Rough figures, taken from calculations and perturbed at random.

Next is a pair made of H at an interstitial site and a B atom occupying a Si lattice site in beta-Si3N4, where approximate PBE0 puts the E_bind for B_{Si}¹⁻ + H_{i}¹⁻ → (B_{Si}–H_{i})²⁻ (positive means attraction) at -0.7 eV.
In this work, the E_bind for Ga_{Al}⁰ + Zr_{Al}¹⁻ → (Ga_{Al}–Zr_{Al})¹⁻ (positive means attraction) for a pair made of a Zr atom occupying an Al lattice site and a Ga atom occupying an Al lattice site in AlN at the approximate PBE0 level is -0.05 eV.
Approximate HSE06 puts the E_bind for Sc_{Hf}¹⁻ + Si_{Hf}⁰ → (Sc_{Hf}–Si_{Hf})¹⁻ (positive means attraction) for Sc on Hf's site next to Si on Hf's site in monoclinic HfO2 (P21/c) at about 0.11 eV.
The approximate HSE06 E_bind for Fermi level at the host's own trapped hole's level (positive means attraction) for a pair made of a Ta atom occupying a Hf lattice site and a La atom occupying a Hf lattice site in monoclinic HfO2 (remark: the host may rearrange around La_Hf–Ta_Hf(+2); the host may rearrange around La_Hf(+2)) is 0.28 eV.
Entry for a pair made of H at an interstitial site and a Ti atom occupying a Hf lattice site in monoclinic HfO2 (P2_1/c, #14): approximate PBE0 E_bind for Ti_{Hf}¹⁻ + H_{i}¹⁺ → (Ti_{Hf}–H_{i})⁰ (positive means attraction) = about 0.38 eV.
Entry for a pair made of F at an interstitial site and a C-on-Si antisite in 4H-SiC (remark: C_Si–F_i can rearrange into a lower defect): approximate r²SCAN E_bind for C_{Si}⁰ + F_{i}¹⁻ → (C_{Si}–F_{i})¹⁻ (positive means attraction) = -0.30 eV.
The table lists the approximate PBE0 E_bind for La_{Zr}⁰ + H_{i}¹⁺ → (La_{Zr}–H_{i})¹⁺ (positive means attraction) for a pair made of H at an interstitial site and a La atom occupying a Zr lattice site in ordered Hf0.5Zr0.5O2 (Pc, #7, an ordered alloy) as about 0.09 eV.
This section concerns a pair made of an O vacancy defect and a Hf vacancy defect in ordered Hf0.5Zr0.5O2 (Pc, #7, an ordered alloy) (remark: the host may rearrange around v_Hf–v_O(+2); a lower state of v_Hf–v_O(+2) may be missing; v_Hf(0) can rearrange into a lower defect; the host may rearrange around v_Hf(0); v_Hf can rearrange into a lower defect), whose E_bind for v_{Hf}⁰ + v_{O}²⁺ → (v_{Hf}–v_{O})²⁺ (positive means attraction) in approximate HSE06 is about 1.62 eV.
Density functional theory with approximate HSE06 puts the E_bind for Fermi energy at mid-gap (positive means attraction) for a pair made of a Mg atom occupying an Al lattice site and a Mg atom occupying an Al lattice site in rhombohedral LaAlO3 at about -0.1 eV.
The approximate PBE0 E_bind for Ti_{Hf}⁰ + v_{Hf}⁰ → (Ti_{Hf}–v_{Hf})⁰ (positive means attraction) for Ti on Hf's site next to a vacancy of Hf in HfSiO4 (I41/amd) is 1.01 eV.
In the case of Ge on Al's site next to Y on Al's site in α-Al2O3 (R-3c), the E_bind for Ge_{Al}¹⁻ + Y_{Al}⁰ → (Ge_{Al}–Y_{Al})¹⁻ (positive means attraction) from approximate r²SCAN is -0.02 eV.
Property: E_bind for Zn_{Al}¹⁻ + v_{Al}¹⁺ → (Zn_{Al}–v_{Al})⁰ (positive means attraction); system: Zn on Al's site next to a vacancy of Al in wurtzite AlN (P63mc) (remark: Zn_Al–v_Al can rearrange into a lower defect; v_Al can rearrange into a lower defect); approximate HSE06 value: about 0.9 eV.
According to approximate HSE06, the E_bind for v_{Ga}¹⁻ + H_{i}¹⁺ → (v_{Ga}–H_{i})⁰ (positive means attraction) for a pair made of H at an interstitial site and a Ga vacancy defect in GaP (remark: v_Ga can rearrange into a lower defect) equals about 2.0 eV.
Checked the approximate HSE06 E_bind for v_{Ga}³⁻ + v_{O}²⁺ → (v_{Ga}–v_{O})¹⁻ (positive means attraction) for a pair made of an O vacancy defect and a Ga vacancy defect in InGaZnO4 (P2/m, #10, an ordered alloy) (remark: v_Ga can rearrange into a lower defect) and got about 2.67 eV.
We consider a pair made of an O vacancy defect and an Al atom occupying an Y lattice site in cubic Y2O3 (Ia-3, #206), for which the approximate HSE06 E_bind for Al_{Y}¹⁻ + v_{O}¹⁻ → (Al_{Y}–v_{O})²⁻ (positive means attraction) is 0.5 eV.
Density functional theory with approximate HSE06 puts the E_bind for Fermi energy at the valence band edge (positive means attraction) for a pair made of a C atom occupying a B lattice site and a Be atom occupying a B lattice site in BN (F-43m, #216) at about 0.8 eV.
According to approximate HSE06, the E_bind for In_{Cd}¹⁺ + In_{Cd}¹⁺ + 2 e⁻ → (In_{Cd}–In_{Cd})⁰ (positive means attraction) for a pair made of an In atom occupying a Cd lattice site and an In atom occupying a Cd lattice site in CdTe equals about -0.3 eV.
